Estimated by a model fitted to DFT

KErTe<sub>2</sub>(0001) on top of Li<sub>3</sub>P(0001)
functional: ML-r²SCAN+rVV10
interface separation energy: 0.51 J/m²

CuAu(101) on top of TiB<sub>2</sub>(10-12)
functional: ML-r²SCAN+rVV10
interface separation energy: 3.08 J/m²

Pm-3m RbAu(100) on P-4m2 InGaAs2(001) [zincblende (100)]
functional: ML-r²SCAN+rVV10
interface separation energy: 0.98 J/m²

P-3m1 Zr5Te6(11-20) on Fm-3m KI(110)
functional: ML-r²SCAN+rVV10
remark: this method failed a lab check: work of separation
interface separation energy: 0.42 J/m²

Ti<sub>8</sub>C<sub>5</sub>(0001) on top of CrGeTe<sub>3</sub>(0001)
functional: ML-r²SCAN+rVV10
remark: this method failed a lab check: work of separation
interface separation energy: 2.53 J/m²

Ni<sub>3</sub>Sn<sub>4</sub>(001) on top of AgI(100)
functional: ML-r²SCAN+rVV10
remark: this method failed a lab check: work of separation
interface separation energy: 0.66 J/m²

V<sub>3</sub>B<sub>4</sub>(001) on top of TmMg(100)
functional: ML-r²SCAN+rVV10
interface separation energy: 3.21 J/m²

YRh<sub>2</sub>(111) on top of YbIn(110)
functional: ML-r²SCAN+rVV10
interface separation energy: 2.7 J/m²

P6/mmm LaGa2(0001) on P63mc CdSe(0001)A
functional: ML-r²SCAN+rVV10
remark: this method failed a lab check: work of separation
interface separation energy: 1.8 J/m²

P21/m TaSe3(10-1) on P-3m1 TiS2(0001)
functional: ML-r²SCAN+rVV10
remark: this method failed a lab check: work of separation
interface separation energy: 0.26 J/m²

R-3c Cr2O3(0001) on Cmc21 Si2N2O(010)
functional: ML-r²SCAN+rVV10
interface separation energy: 2.63 J/m²

IrP<sub>3</sub>(100) on top of Cu<sub>3</sub>TaSe<sub>4</sub>(100)
functional: ML-r²SCAN+rVV10
interface separation energy: 0.72 J/m²

InGaAs<sub>2</sub>(100) [zincblende (110)] on top of ScAlO<sub>3</sub>(100)
functional: ML-r²SCAN+rVV10
interface separation energy: 0.57 J/m²

PtSi(210)/Ni(001) interface
functional: ML-r²SCAN+rVV10
remark: this method has passed no lab check, and failed one on pairs that react
work of interfacial separation per unit area: 3.51 J/m²

HfRu(111) on top of cubic GaN(110)
functional: ML-r²SCAN+rVV10
remark: this method failed a lab check: work of separation
interface separation energy: 2.88 J/m²

HfGe<sub>2</sub>(010) on top of Gd<sub>2</sub>BiO<sub>2</sub>(103)
functional: ML-r²SCAN+rVV10
interface separation energy: 1.68 J/m²

LaPd<sub>3</sub>(100) on top of MgS(100)
functional: ML-r²SCAN+rVV10
remark: this method failed a lab check: work of separation
interface separation energy: 1.16 J/m²

V(100) on top of NaBr(110)
functional: ML-r²SCAN+rVV10
remark: this method failed a lab check: work of separation
interface separation energy: 0.57 J/m²

Ti-terminated Ti<sub>3</sub>AlC<sub>2</sub>(0001)/Pt(111) interface
functional: ML-r²SCAN+rVV10
remark: this method has passed no lab check, and failed one on pairs that react
work of interfacial separation per unit area: 6.14 J/m²

HfTe<sub>3</sub>(001) on top of Al(100)
functional: ML-r²SCAN+rVV10
interface separation energy: 0.63 J/m²

CoSi(100) on top of BaZrO<sub>3</sub>(100)
functional: ML-r²SCAN+rVV10
remark: this method failed a lab check: work of separation
interface separation energy: 1.97 J/m²

CuZn(110) on SrF2(111) (fluorite structure)
functional: ML-r²SCAN+rVV10
remark: this method failed a lab check: a work of adhesion's change between two substrates
work of interfacial separation per unit area: 0.39 J/m²

Mo<sub>2</sub>N(001) on top of NbPd<sub>3</sub>(001)
functional: ML-r²SCAN+rVV10
interface separation energy: 4.34 J/m²

K<sub>2</sub>Te(111) on top of trigonal GeO<sub>2</sub>(10-10)
functional: ML-r²SCAN+rVV10
interface separation energy: 1.13 J/m²

CuAu(101) on ThO2(110) (fluorite structure)
functional: ML-r²SCAN+rVV10
remark: this method failed a lab check: a work of adhesion's change between two substrates
work of interfacial separation per unit area: 0.98 J/m²

Fm-3m Ca(100) on P4/nmm BaHfN2(001)
functional: ML-r²SCAN+rVV10
remark: this method failed a lab check: work of separation
interface separation energy: 1.17 J/m²

Fm-3m KF(100) on Pa-3 SrN2O6(100)
functional: ML-r²SCAN+rVV10
interface separation energy: 0.22 J/m²

InF<sub>3</sub>(10-14) on top of KBrO<sub>3</sub>(11-20)
functional: ML-r²SCAN+rVV10
interface separation energy: 0.85 J/m²

P63/mmc Tm(0001) on F-43m InSb(111)A
functional: ML-r²SCAN+rVV10
remark: this method failed a lab check: work of separation
interface separation energy: 2.25 J/m²

SnSe(010) (Cmcm) on top of BaZnO<sub>2</sub>(01-12)
functional: ML-r²SCAN+rVV10
interface separation energy: 0.88 J/m²

Sc<sub>2</sub>C(0001) on top of TaAs<sub>2</sub>(20-1)
functional: ML-r²SCAN+rVV10
interface separation energy: 3.37 J/m²

CaAg(010) on top of Mo<sub>2</sub>B(211)
functional: ML-r²SCAN+rVV10
interface separation energy: 2.13 J/m²